* GaInNi2Te4 (space group I-4): ML-r²SCAN+rVV10 shear modulus 18 GPa
* Au4RhY5 (space group P4/mmm): ML-r2SCAN shear modulus 33 GPa
* Ac4SbS3 (space group C2/m): ML-r2SCAN shear modulus 36 GPa
* Al3RuSc (space group P63/mmc): ML-r2SCAN shear modulus 74 GPa